Surrogate-model predictions for materials that may not exist:

When tetragonal PmCd2Sn (#123) is calculated with ML-r²SCAN+rVV10 (remark: 4f levels left out), the estimated band gap E_g is 0.00 eV.
When a (0 0 1) slab of monoclinic LaHfFe2 (#11) is calculated with ML-r2SCAN, the work function is 2.52 eV.
When the Ru host with Pb solute at T = 500 K is calculated with ML-r2SCAN, the grain boundary segregation free energy is -1.02 eV.
When trigonal La2CuBi2Pb4 (#156) is calculated with ML-r2SCAN, the estimated band gap E_g is 0.00 eV.
We ran ML-r2SCAN on the amorphous alumina/PdCr interface (remark: a learned potential made the glass; this method failed a lab check) and found that its EWF is 4.52 eV.
When arsenic triselenide (010) [P21/c]/K2MgH4(001) [I4/mmm] is calculated with ML-r²SCAN+rVV10 with HSE06 band edges, the band offset VBM(As2Se3) − VBM(K2MgH4) is -0.55 eV.
When sodium sulfide (110) [Fm-3m] on a zinc orthostannate (001) [Imma] [spinel (100)] substrate is calculated with ML-r²SCAN+rVV10 (remark: this method failed a lab check), the work of separation per unit area is 1.18 J m⁻².
When the interface between amorphous aluminum niobate and 4H-SiC is calculated with ML-r²SCAN with hybrid band edges (remark: a learned potential made the glass; this method failed a lab check), the conduction-edge offset (barrier for electrons) is 0.04 eV.